Approximate values from a learned model

Crystal & Space group & System & Functional & Ionization potential [eV] \\
\hline
LuZrO₄ & P1̄ & (001) facet & ML-r2SCAN meta-GGA & 6.77 \\
MgBeTa4O12 & Cmmm & (010) surface & ML-r2SCAN meta-GGA & 7.72 \\
HgCd₂SeS₂ & Cmc2₁ & (023) facet & ML-r²SCAN+rVV10 & 6.02 \\
CsAgGeSe₃ & P222₁ & (100) facet & ML-r2SCAN meta-GGA & 4.61 \\
CsScWO₃F₄ & P1 & (101) facet & ML-r²SCAN+rVV10 & 7.03 \\
Rb2MgPb2UO9 & P-3m1 & (0001) surface & ML-r2SCAN meta-GGA & 5.00 \\
Ga₂Au₂Hf₃Se₈ & C2/m & (201̄) facet & ML-r2SCAN meta-GGA & 5.35 \\
Sr3S2F2 & I213 & (110) surface & ML-r2SCAN meta-GGA & 4.73 \\
Zr₂Sc₂TlSeO₁₀ & P1̄ & (100) facet & ML-r2SCAN meta-GGA & 6.04 \\
AgHgSiPS₂ & P2₁ & (001) facet & ML-r2SCAN meta-GGA & 5.60 \\
Cs₂BiCuCl₆ & Fm3̄m & (111) facet & ML-r²SCAN+rVV10 & 4.57 \\
Hg₂MgTe₂Se & Imm2 & (010) facet & ML-r²SCAN+rVV10 & 5.64 \\